Compound & Symmetry & System & Theory & Remark & Result \\
\hline
Al$_{2}$Ge$_{2}$O$_{5}$(OH)$_{4}$ & #82 & - & ML-r2SCAN+rVV10 & without LO-TO splitting & ω$_{max}$(Γ) 3757 cm-1 \\
PbCu$_{2}$O$_{2}$ & #15 & F$_\text{O}$ & an ML model of the study of a defect (r2SCAN, against HSE06's band edges) & further charges may be stable & formation energy of the defect with the Fermi level at mid-gap, under growth conditions that favour it 1.4 eV \\
Mg2Cr3N5 & P63/mmc & (21-30) surface & ML-RPBE & - & E$_{ad}$ of H using RPBE -0.8 eV \\
zirconium nitride chloride monolayer/vanadium diselenide & - & - & ML-r2SCAN+rVV10 with HSE06 band edges & this method failed a lab check & n-type barrier height 0.6 eV \\
silicon lanthanum aluminum oxide glass (Si$_{0.48}$La$_{0.31}$Al$_{0.21}$O$_{1.74}$) & - & - & ML-r2SCAN & a learned potential made the glass & estimated electronic gap counting tail states 4.5 eV \\
Na$_{2}$Ca$_{8}$O$_{9}$ & #164 & - & ML-r2SCAN & - & E$_{f}$ -2.9 eV/atom \\
PrZrSi & #62 & - & ML-r2SCAN & - & E$_{f}$ -0.6 eV/atom \\
Tl$_{6}$H$_{4}$Se & #164 & - & ML-r2SCAN+rVV10 & - & estimated band gap 0.7 eV \\
Os(0001) on Ta2O5(110) (B-type pentoxide structure) & - & - & ML-r2SCAN+rVV10 with HSE06 band edges & - & n-type barrier height 1.9 eV \\
GaAs0.0625Sb0.9375/In0.9375Al0.0625As on In0.5625Al0.4375As(001) & - & - & ML-HSE06 with spin–orbit coupling & this method failed a lab check & hole barrier from GaAs$_{0.0625}$Sb$_{0.9375}$ into In$_{0.9375}$Al$_{0.0625}$As 0.7 eV \\
La$_{2}$BeO$_{4}$ & #138 & - & ML-r2SCAN & without LO-TO splitting & ω$_{max}$(Γ) 851 cm-1 \\
Ta$_{3}$GaCuBIr$_{3}$ & #72 & - & ML-r2SCAN & - & incompressibility 262 GPa \\
YGaO$_{3}$ & #62 & Si$_\text{Ga}$ & ML-HSE06 & further charges may be stable & (+1/0) defect level above the top of the valence band 5.9 eV \\
SrMg$_{3}$SiN$_{4}$ & #88 & La$_\text{Sr}$, Δμ at the growth limit of lowest defect ΔH$_{f}$ & ML-r2SCAN with HSE06 band edges & further charges may be stable & formation energy ΔE$_{f}$ with the Fermi level at the center of the bandgap -0.4 eV \\
CsRbSc2O4 & P4mm & - & ML-r2SCAN+rVV10 & - & CBM effective mass 0.6 m_e \\
crystalline cadmium deposited on hafnium oxide & - & - & ML-r2SCAN & a learned potential made the glass; this method failed a lab check & effective gate work function φ$_{m}$,eff 4.0 eV \\
In0.5Al0.0625Ga0.4375As/Al0.9375Ga0.0625Sb on InP(001) & - & - & ML-HSE06 with spin–orbit coupling & this method failed a lab check & electron barrier from In$_{0.5}$Al$_{0.0625}$Ga$_{0.4375}$As into Al$_{0.9375}$Ga$_{0.0625}$Sb 0.8 eV \\
KRbCr2Pb2F12 & P21 & at 300 K & ML-r2SCAN+U & - & lattice thermal conductivity κ$_{l}$ in the absence of isotopic disorder 0.7 W m⁻¹ K⁻¹ \\
RhPb/silicon(110) metal-semiconductor junction & - & - & ML-r2SCAN with HSE06 band edges & this method failed a lab check & n-type barrier height 0.6 eV \\
Fe$_{2}$Se$_{3}$ & #70 & (010)-oriented surface & ML-r2SCAN & - & valence band maximum below the vacuum level 5.4 eV \\
a-SiO$_{2}$/(Ho,Ti)O$_{x}$/a-HfO$_{2}$ (Ho:Ti = 75:25 in the interlayer) & - & - & ML-r2SCAN & a learned potential made the glass; this method failed a lab check; the HfO2 is largely crystalline & Vth change -0.25 V \\
Cs$_{12}$ScCo$_{5}$O$_{16}$ & #156 & - & ML-r2SCAN+U & without LO-TO splitting & ω$_{max}$(Γ) 786 cm-1 \\
ZnCu2GeS4 & P-42m & - & ML-r2SCAN & - & clamped-ion dielectric permittivity ε(∞) 8 \\
interface of Mg$_{0.125}$Cd$_{0.125}$Zn$_{0.75}$O with InGaN (18.75% In), strained to ZnO (0001) & - & - & ML-HSE06 with spin–orbit coupling & this method failed a lab check & hole barrier from Mg$_{0.125}$Cd$_{0.125}$Zn$_{0.75}$O into In$_{0.1875}$Ga$_{0.8125}$N -0.2 eV \\